crystal & symmetry & case & functional & remark & result \\
\hline
Sr1 Te4 Y3 & Cmmm & - & ML-r²SCAN+rVV10 & - & ε2 at 1.5 eV excluding the intraband (Drude) term 2.11 \\
K-terminated KMgF3(001) (cubic perovskite type)/CuAu(101) interface & - & - & ML-r²SCAN+rVV10 & this method failed a lab check & work of adhesion Wad (at most 2γ_metal) 0.339 J m-2 \\
Ag1 Cs1 Np1 S3 & Cmcm & for T = 300 K & ML-r²SCAN+rVV10 & - & wavenumber below which vibrational modes carry 50% of the heat current 40.7 cm-1 \\
Zr2LiIr2CuAl2 & P-4m2 & - & ML-r2SCAN meta-GGA & - & ε1 at 633 nm 7.7 \\
RhO(OH) & R3m & - & ML-r²SCAN+rVV10 & - & E-modulus 133 GPa \\
O16 Ra8 Rh3 V1 & I-42m & - & ML-r2SCAN meta-GGA & - & second-order elastic constant C33 158 GPa \\
Ag2Au8Zn & P321 & - & ML-r2SCAN meta-GGA & - & vl 3.15 km/s \\
Ba2 Fe1 O6 Pb1 & P4/mmm & - & ML-r2SCAN meta-GGA & - & cohesive energy 4.89 eV atom⁻¹ \\